Machine-learning estimates, not calculations

Within ML-predicted HSE06 hybrid DFT, Si substituting for Hf complexed with W substituting for Hf in polar orthorhombic hafnium oxide (Pca21, orthorhombic) is found to have a binding energy (positive if bound) for Si_{Hf}^{-2} + W_{Hf}^{-2} -> (Si_{Hf}–W_{Hf})^{-4} of -0.07 eV.
B substituting for Si complexed with Ba substituting for C in 4H-silicon carbide was studied in ML-predicted HSE06 hybrid DFT, where its binding energy (positive if bound) for neutral pair from neutral constituents equals 3.56 eV.